ML estimates for known or invented materials (not simulated directly)

Calculations on interstitial oxygen (Oᵢ) in MnLi₁₀O₆ [Pnma, No. 62] (growth conditions most conducive to defect formation) with ML-r²SCAN with HSE06 band edges (remark: further charges may be stable) yield a formation energy (charge +2, Fermi level at VBM) of 1.72 eV.
With ML-r²SCAN+U+rVV10, we obtain for TlU₂Mg₂KCl₁₂ [Cmc2₁, No. 36] a max. atomic-sphere spin moment ms of 2.49 Bohr magnetons.
With ML-r2SCAN, we obtain for BaY2Sn2 [P4/mbm] a CIELAB lightness of 73.7.
Calculations on Li₃GdC₃O₉ [Ama2, No. 40] with ML-r2SCAN yield a modulus of elasticity in tension of 99 GPa.